Estimated by a model fitted to DFT

According to ML-predicted r2SCAN+rVV10, a Ca(111)/TbMg(111) stack has an interface separation energy of 1.28 J/m2.

At the ML-predicted r2SCAN+rVV10 level, TiC(001) covered by CuPd(110) (remark: this method has passed no lab check, and failed one on pairs that react) shows a work of interfacial separation per unit area of 2.67 J/m2.

According to ML-predicted r2SCAN+rVV10, zinc blende-type BN(110) covered by Os(0001) (remark: this method failed its lab check) has a work of interfacial separation per unit area of 2.35 J/m2.

According to ML-predicted r2SCAN+rVV10, a WN(0001)/YB2(10-11) stack has an interface separation energy of 5.25 J/m2.